Within ML-r2SCAN meta-GGA, LaIr2Al2 intermetallic (P4/nmm) is found to have a reflectance at 550 nm of 54.1 %.